Estimates, from a fitted model

ML-estimated formation enthalpy [eV/atom]
Sr$_3$N$_2$: -0.70
Sb$_4$O$_3$: -0.97
ZnCa2B2O6: -2.89
B$_{1.0555}$Ga$_{3.1665}$C: -0.03
K$_2$CF$_6$: -2.68
Pb$_{0.9}$Te$_{0.1}$O$_{1.968}$: -0.99
Hf4Br3: -1.04
Hg3ClS (C2/c): -0.34